Approximate values from a learned model for materials that may not exist.

| Formula | Functional | φ$_{Bn}$ [eV] |
|---|---|---|
| Mg(0001) on SrO-ended SrTiO3(001) (cubic perovskite structure) | ML-r2SCAN+rVV10 with HSE06 band edges | 0.17 |
| Ta(110) in contact with GeO$_2$(110) (rutile type) | ML-r2SCAN+rVV10 with HSE06 band edges | 0.49 |
| Be(0001) in contact with rock salt-type NaF(001) | ML-r2SCAN+rVV10 with HSE06 band edges | 5.19 |
| TiAl(101) on Si3N4(0001) (β-silicon nitride structure) | ML-r2SCAN+rVV10 with HSE06 band edges | 3.47 |
| Sb(0001) in contact with rock salt-type KBr(001) | ML-r2SCAN+rVV10 with HSE06 band edges | 3.12 |
| Pb(001) in contact with orthorhombic perovskite-type LaInO$_3$(010) | ML-r2SCAN+rVV10 with HSE06 band edges | 1.59 |
| Mo(110) on BaO-ended BaZrO3(001) (cubic perovskite structure) | ML-r2SCAN+rVV10 with HSE06 band edges | 1.01 |
| Ta(110) on MgAl2O4(001) (spinel structure) | ML-r2SCAN+rVV10 with HSE06 band edges | 2.70 |
| Cu(111) in contact with A-type sesquioxide-type La$_2$O$_3$(0001) | ML-r2SCAN+rVV10 with HSE06 band edges | 2.28 |
| Sb(0001) in contact with monazite-type LaPO$_4$(010) | ML-r2SCAN+rVV10 with HSE06 band edges | 3.91 |
| Ir(001) in contact with rutile-type MgF$_2$(101) | ML-r2SCAN+rVV10 with HSE06 band edges | 4.01 |
| Ir(001) in contact with wurtzite-type GaN(11$\bar{2}$0) | ML-r2SCAN+rVV10 with HSE06 band edges | 1.52 |
| W(110) in contact with lithium metasilicate-type Li$_2$SiO$_3$(100) | ML-r2SCAN+rVV10 with HSE06 band edges | 2.63 |
| Sb(0001) on ZrO2(001) (tetragonal zirconia structure) | ML-r2SCAN+rVV10 with HSE06 band edges | 1.40 |
| Zn(0001) on YVO4(100) (zircon structure) | ML-r2SCAN+rVV10 with HSE06 band edges | 0.29 |
| CuPd(110) in contact with rutile-type MgF$_2$(100) | ML-r2SCAN+rVV10 with HSE06 band edges | 2.96 |